Predictions of a model fitted to DFT for real and hypothetical materials (not first-principles results)

When the (10-10) surface of Mo3Ni (space group P-3) is calculated with ML-r²SCAN, the *NH₃ adsorption energy ΔE from r2SCAN is -1.09 eV.